1. interface between NiAl(110) and In2O3(01−12) (corundum type): ML-r2SCAN+rVV10 with HSE06 band edges E_c − E_F at the interface -0.38 eV
2. interface between Cd(0001) and rock salt-type SrO(110): ML-r2SCAN+rVV10 with HSE06 band edges E_c − E_F at the interface 1.53 eV